Surrogate-model predictions

With ML-HSE06, we obtain for Zn on Si's site next to interstitial Cl in 4H-SiC (P63mc) an E_bind for neutral defects (positive if bound) of 4.1 eV.
With ML-predicted HSE06, we obtain for S on O's site next to Ta on Hf's site in HfO2 (Pca21) (remark: shallow levels aren't counted) an Ec − ε(3−/4−) of 0.57 eV.